Estimates for ideal, clean interfaces

surrogate r²SCAN+rVV10 run on GaP(100)/Bi2TeO5(100) finished: work of separation = 0.69 J/m²
surrogate r²SCAN+rVV10 run on Ru(10-10)/RbTbS2(10-11) (remark: this method failed a lab check: work of separation) finished: work of separation = 1.38 J/m²
surrogate r²SCAN+rVV10 run on Ta2B(211)/In(001) finished: work of separation = 2.47 J/m²
surrogate r²SCAN+rVV10 run on Fm-3m ThGe(100) on Fd-3m TiW(110) [bcc (110)] finished: work of separation = 3.05 J/m²
surrogate r²SCAN+rVV10 run on YH2(110)/PdS(101) (remark: this method failed a lab check: work of separation) finished: work of separation = 2.85 J/m²
surrogate r²SCAN+rVV10 run on ScSb(100)/TiN(100) finished: work of separation = 1.16 J/m²
surrogate r²SCAN+rVV10 run on Cmcm Zr3AlN(010) on Pa-3 CuS2(110) finished: work of separation = 5.35 J/m²
surrogate r²SCAN+rVV10 run on Pd2Si(11-21)/trigonal GeO2(01-11) (remark: this method failed a lab check: work of separation) finished: work of separation = 2.03 J/m²
surrogate r²SCAN+rVV10 run on NiMnSb(100)/Zn(0001) finished: work of separation = 2.26 J/m²
surrogate r²SCAN+rVV10 run on F-43m NdPdBi(100) on Fm-3m NaBr(100) finished: work of separation = 0.38 J/m²
surrogate r²SCAN+rVV10 run on Tb(0001)/ZrNi3(10-11) finished: work of separation = 4.03 J/m²
surrogate r²SCAN+rVV10 run on Pt2Ge3(100)/Rb2HgO2(001) (remark: this method failed a lab check: work of separation) finished: work of separation = 0.48 J/m²
surrogate r²SCAN+rVV10 run on I4/mcm Ta2B(001) on P4/nmm LaSF(101) (remark: this method failed a lab check: work of separation) finished: work of separation = 1.96 J/m²
surrogate r²SCAN+rVV10 run on Pm-3m VTc(100) on P42/n Hf3Ge(100) finished: work of separation = 5.04 J/m²
surrogate r²SCAN+rVV10 run on Cmce Ga(001) on Fm-3m YB12(111) finished: work of separation = 2.61 J/m²
surrogate r²SCAN+rVV10 run on ZnGa2O4(100)/LaOF(100) finished: work of separation = 1.5 J/m²